Estimates for ideal, clean interfaces

estimated r²SCAN+rVV10 run on Pm-3n Mo3Ga(100) on F-43m BeSe(100) (remark: this method failed a lab check: work of separation) finished: work of separation = 2.3 J/m²
estimated r²SCAN+rVV10 run on La2Zr2O7 (110) on La2Hf2O7 (110) finished: work of separation = 2.4 J/m²
estimated r²SCAN+rVV10 run on Tm (10-10) on LuNbO4 (010) (remark: this method failed a lab check: work of separation) finished: work of separation = 1.8 J/m²
estimated r²SCAN+rVV10 run on YZn (100) on HfW2 (100) finished: work of separation = 3.9 J/m²
estimated r²SCAN+rVV10 run on P63/mmc Ti3SiC2(0001) on Fm-3m GeTe(100) (remark: this method failed a lab check: work of separation) finished: work of separation = 3.3 J/m²
estimated r²SCAN+rVV10 run on Hf5Si3 (0001) on Pt2Te3 (0001) finished: work of separation = 2.1 J/m²
estimated r²SCAN+rVV10 run on Li2Te (110) on LaGaO3 (001) finished: work of separation = 1 J/m²
estimated r²SCAN+rVV10 run on PdCoO2 (0001) on ZrMo2 (111) finished: work of separation = 6.1 J/m²
estimated r²SCAN+rVV10 run on GaAs (110) on AgInO2 (01-12) finished: work of separation = 0.7 J/m²
estimated r²SCAN+rVV10 run on SrCaGe (001) on La4Ti3O12 (0001) finished: work of separation = 1 J/m²
estimated r²SCAN+rVV10 run on YMg (100) on Sb2Te (0001) finished: work of separation = 2.8 J/m²
estimated r²SCAN+rVV10 run on TiO2 (110) (P42/mnm) on cubic GeTe (111) finished: work of separation = 0.4 J/m²